Estimates, from a fitted model

Each compound, then its ML-estimated band gap [eV]
Cs₃Sb₀.₂Bi₁.₈Cl₉ is 3.0
Zn₀.₆₈Hg₀.₃₂Te is 1.1
NB12 is 1.9
CsSc2TiO9Cl is 3.8
Ba₃GaO₄Cl is 4.7
CsPbBr₀.₀₇Cl₂.₉₃ is 3.0
ZrS₁.₈₈O₀.₁₂ is 1.9
Cu₂MnGe₂S₆ is 2.2
LiNi₀.₈Fe₀.₂YF₆ is 4.6
Ag₃Ba₂In₃Te₈ is 1.1
Nd₉Ce₆B₈N₂₅ is 2.8
CdAg₂SiTe₄ is 1.4
Sr₀.₉₂Ba₀.₀₈MgGe is 0.47
KGe₃P₃ is 1.9
Ni3SbO5F [P21/c] is 3.2
Cs₂LiEuBr₆ [Fm3̄m, no. 225] is 2.6
C₀.₉₈Si₀.₀₂ is 5.0
Na2Hg3Se4 is 1.5
Be₀.₉₉Fe₀.₀₁I₂ is 4.5
K₃.₆Cu₀.₄CrN₂O₁₀ is 2.5
SrLuCu₀.₉Ag₀.₁S₃ [Cmcm, no. 63] is 2.6
Ga₀.₈₅Al₀.₁₅I₃O₉ is 4.0
Ge₀.₈₉₇₃Si₀.₀₉₉₇S is 1.8
KHoO₂ is 6.0
SrNa₂GeSe₄ is 2.7
Ba2As1.29Bi0.71Se5 is 1.2
Lu₀.₃₃Tm₀.₆₇VO₄ is 3.6
K₁₁Er₆I₂₉ is 3.6
Cs₂In₃CuSe₆ is 1.7
Al₀.₅Fe₀.₅H₆C₂SeF₃ is 3.2
Ba₄LiMo₀.₀₅W₁.₉₅N₇ is 2.1
ScTlSe₀.₁₆S₁.₈₄ is 1.5